ML estimates for possibly hypothetical materials (not simulated directly)

Q: What does ML-r2SCAN give for crystalline Nb3Mg/Al2O3 (remark: a learned potential made the glass; this method failed a lab check)?
A: The effective work function is 3.75 eV.